A fitted model's guesses for known or invented materials:

ML-r2SCAN run on Mg2Sc2Ti5V6N15 (C2/m) finished: estimated electronic band gap = 0.00 eV
ML-r²SCAN+rVV10 run on CuZn2GaS4 (P-1) finished: κL (avg., isotopically pure, 300 K, r2SCAN-BTE) = 11.6 W m-1 K-1
ML-r²SCAN+U run on BaNi3CoO8 (R-3m) finished: E_f = -1.30 eV atom⁻¹
ML-r²SCAN with hybrid band edges run on a-Hf0.5Sc0.5O1.5N0.17 deposited on Ga2AsP (remark: a learned potential made the glass; this method failed a lab check) finished: conduction band offset (CBO, barrier for electrons) = 1.43 eV
ML-HSEsol run on AgSbCu15Ga8Al7Se32 (P1) finished: estimated electronic band gap = 1.35 eV
ML-r²SCAN+rVV10 run on Bi (R-3m), dilute Cu solute finished: enthalpy of dissolution of the solute from its elemental form = 1.65 eV
ML-r²SCAN+rVV10 with HSE06 band edges run on Pm-3m SmRh(100) on Fd-3m MgAl2O4(100) (remark: this method failed a lab check; 4f levels left out) finished: Schottky barrier to the conduction band = 2.76 eV
ML-r²SCAN+rVV10 with HSE06 band edges run on Cd(0001)/HfGeO4(112) interface finished: Schottky barrier to the conduction band = 2.77 eV
ML-r²SCAN+rVV10 run on CdHPTeO6 (P21), (001) surface finished: E_vac − E_VBM = 6.77 eV
ML-r2SCAN run on Al4Ga21CuSi2As24S2 (P-1), temperature: 300 finished: κL (avg., isotopically pure, 300 K, r2SCAN-BTE) = 12.7 W m-1 K-1
ML-r²SCAN+rVV10 with HSE06 band edges run on Cmcm KCuO2(010) on Ia-3 In2O3(100) finished: VBO (KCuO2 relative to In2O3) = 0.12 eV
ML-r2SCAN run on Sc2GaO4 (Pc), Ga and Sc on each other's sites, charge: 0 finished: antisite pair formation energy (nearby sites) = 1.13 eV